Predictions of a model fitted to DFT for known or invented materials (not simulated directly):

With ML-r²SCAN+D3, we obtain for amorphous As29Sb16Si8S33Se14 (remark: a learned potential made the glass) an estimated band gap excluding tail states of 1.76 eV.

With ML-r²SCAN+rVV10 with HSE06 band edges, we obtain for a K (110) [Im-3m]/LaAlO3 (11-20) [R-3c] Schottky contact (remark: this method failed a lab check) an n-SBH of 0.57 eV.

With ML-r²SCAN with HSE06 band edges, we obtain for YIn on SiGe(001) (remark: this method failed a lab check) an n-SBH of 0.33 eV.

Calculations on PdIn on Si(001), with segregated Ge with ML-DFT-r2SCAN yield an interface energy of 0.76 J/m².

With ML-r²SCAN+rVV10, we obtain for O12H14CaN8 in P21/c, no. 14 an effective mass of a hole (m*h) of 13.8 m0.

Calculations on MoS2 (0001) [P63/mmc] on GaN (0001)A [P63mc], coincidence cell 2 with ML-r²SCAN+rVV10 (remark: this method failed a lab check) yield an interfacial work of separation of 0.64 J/m².

Calculations on CsKPr6MnBr20 in Fm-3m with ML-r²SCAN+rVV10 (remark: 4f levels left out) yield an estimated band gap Eg of 0.85 eV.

With ML-DFT-r2SCAN, we obtain for Li4Ca3LuZn3P7 in P21/m, no. 11 a shear elastic modulus of 49.0 GPa.

Calculations on the Mg0.375Hg0.625Te–Hg0.125Zn0.6875Cd0.1875S heterointerface, (110) orientation, at the in-plane lattice constant of Ge with ML-HSE06 with spin–orbit coupling (remark: this method failed a lab check) yield a conduction-band edge of the second layer above that of the first layer of 0.36 eV.

Calculations on a Ca-site vacancy in Cs3Ca2H7 in I4/mmm, no. 139 with ML-r²SCAN with HSE06 band edges (remark: further charges may be stable) yield an ε(+1/0) − Ev of 1.51 eV.

With ML-r²SCAN with HSE06's shift, we obtain for amorphous Ta69Ti31 oxide (remark: a learned potential made the glass; this method failed a lab check) an estimated Tauc gap of 4.35 eV.

Calculations on La3In on top of 6H-SiC (0001) with ML-r²SCAN with HSE06 band edges (remark: this method failed a lab check) yield an n-SBH of 0.86 eV.

Calculations on Ga2Se3 (010) [Cc] on CuGaS2 (101) [I-42d] with ML-r²SCAN+rVV10 (remark: this method failed a lab check) yield an interfacial work of separation of 0.76 J/m².

With ML-r²SCAN+rVV10 with HSE06 band edges, we obtain for the GeSb2Te4 (0001) [R-3m]/CuI (110) [F-43m] interface a valence-band edge of the film above that of the substrate of 0.41 eV.

Calculations on Ta2NS2 in P-3m1, no. 164 with ML-r²SCAN+rVV10 (remark: without LO-TO splitting) yield a highest-frequency Γ mode without LO–TO splitting of 582 cm⁻¹.

Calculations on LaLuSc2O6 in Pmc21, no. 26 with ML-DFT-HSE06 yield a high-frequency relative permittivity of 4.18.

Calculations on Rb12Zn4Cr9Cu3O22 in P21/m, no. 11 with ML-DFT-r2SCAN yield an estimated band gap Eg of 0.77 eV.

Calculations on amorphous La39Si38Hf23 oxide with ML-DFT-r2SCAN (remark: a learned potential made the glass) yield a static dielectric constant of 14.7.

Calculations on CuAu (101) deposited on ThO2 (110) (fluorite type) with ML-r²SCAN+rVV10 with HSE06 band edges yield an n-SBH of 3.58 eV.

Calculations on Li3WN3 in R3m, no. 160 with ML-HSE06 with spin-orbit coupling where it matters, averaged at 300 K, over all directions yield a HSE06 mean hole effective mass mh* of 1.49 m0.

Calculations on melt-quenched amorphous Hf0.9La0.1OxNy (N/(N+O) = 0.5) with ML-r²SCAN+rVV10 (remark: a learned potential made the glass) yield an E of 152 GPa.

Calculations on Ba2ZrRh9 in R-3m, no. 166 with ML-DFT-r2SCAN yield a plasma frequency ωp of 3.36 eV.

Calculations on melt-quenched amorphous SiO2-Al2O3-SrO (24.2 mol% Al2O3 and 11.2 mol% SrO, balance SiO2) with an ML model of a learned potential yield a density of 2.62 g/cc.

With ML-r²SCAN+rVV10 with HSE06 band edges, we obtain for interstitial Zn in HgZnS2 in Pmn21 (in the growth that favours it most) (remark: further charges may be stable) a defect formation enthalpy with the Fermi energy at midgap of 1.42 eV.

Calculations on LuAlCO in P63mc, no. 186 with ML-DFT-HSE06 yield a high-frequency relative permittivity of 6.33.

With ML-r²SCAN with HSE06 band edges, we obtain for a F-site vacancy in AgAsF6 in R-3, no. 148 (remark: further charges may be stable) an ε(+1/0) − Ev of 1.74 eV.

With ML-DFT-r2SCAN, we obtain for BiBO3 in Cc, no. 9 a shear elastic modulus of 32.0 GPa.

Calculations on amorphous Ti73Zr23Ni4 oxide with ML-r²SCAN+rVV10 (remark: a learned potential made the glass) yield a ΔEf of -3.35 eV per atom.

Calculations on LiOH (001) [P4/nmm] on Li2CN2 (101) [I4/mmm] with ML-r²SCAN+rVV10 (remark: this method failed a lab check) yield an interfacial work of separation of 0.49 J/m².

Calculations on a single bismuth impurity atom in Al in P63/mmc, no. 194 with ML-DFT-r2SCAN yield an enthalpy of solution from the pure element of 1.82 eV.

With ML-DFT-r2SCAN, we obtain for LiSbF4 in Ama2 a clamped-ion permittivity ε∞ computed with the r2SCAN functional of 2.52.

Calculations on melt-quenched amorphous As5Ge38S6Se51 with an ML model of a learned potential yield a density of 4.31 g/cc.